Estimates, from a fitted model

# ML-estimated bulk modulus [GPa]
HfAg3F7 54
Cd2CuV2O8 101
Br₃KNi 19.5
AlIrLu 139
Ni₀.₄₈₁Fe₂.₅₁₄O₃.₈S₀.₂ 160
Au₃Ca₄Cu₂ 54
Fe₃P₃V₂ 196
In₂O₄Zn 168